trigonal Cu2Co3Sr5Ge5 [P3m1] by ML-r2SCAN → intrinsic resistivity at 300 K 57 μΩ-cm
rhombohedral Co12ErB6 [R-3m] by ML-r2SCAN → intrinsic resistivity at 300 K 36.8 μΩ-cm